{"formula": "V4Mo3Rh", "sg": "Pmmm", "case": "(102) surface", "xc": "ML-r2SCAN", "work function [eV]": 4.08}
{"formula": "Zr4Sc3B9(100) surface", "sg": "No. 82", "xc": "ML-PBEsol", "work function [eV]": 3.62}
{"formula": "Cr2Be3(110) surface", "sg": "No. 139", "xc": "ML-r2SCAN", "work function [eV]": 4.93}
{"formula": "ScFeB4", "sg": "Pbam", "case": "(010) surface", "xc": "ML-r2SCAN", "work function [eV]": 4.73}
{"formula": "CaFe2B4", "sg": "Immm", "case": "(001) surface", "xc": "ML-r2SCAN", "work function [eV]": 2.51}
{"formula": "ThHfN2(100) surface", "sg": "No. 227", "xc": "ML-r2SCAN", "work function [eV]": 2.00}
{"formula": "Zr3RhSi4(100) surface", "sg": "No. 229", "xc": "ML-r2SCAN", "work function [eV]": 4.04}
{"formula": "Ni3Mo2Si3(21-30) surface", "sg": "No. 193", "xc": "ML-r2SCAN", "work function [eV]": 4.86}
{"formula": "Ba4Ir2O(010) surface", "sg": "No. 11", "xc": "ML-r2SCAN", "work function [eV]": 2.16}
{"formula": "Sn3Co4Au4(110) surface", "sg": "No. 217", "xc": "ML-r2SCAN", "work function [eV]": 4.63}
{"formula": "PtBi(21-30) surface", "sg": "No. 194", "xc": "ML-r2SCAN", "work function [eV]": 4.31}
{"formula": "Hf2Ta4P3(102) surface", "sg": "No. 136", "xc": "ML-r2SCAN", "work function [eV]": 3.94}
{"formula": "YRhAuSi(001) surface", "sg": "No. 63", "xc": "ML-r2SCAN", "work function [eV]": 3.97}
{"formula": "Y5Au2Si2", "sg": "Cmce", "case": "(010) surface", "xc": "ML-PBEsol", "work function [eV]": 3.34}
{"formula": "WV2(100) surface", "sg": "No. 62", "xc": "ML-r2SCAN", "work function [eV]": 3.88}
{"formula": "Ge2Bi5(21-1) surface", "sg": "No. 12", "xc": "ML-r2SCAN+rVV10", "work function [eV]": 4.11}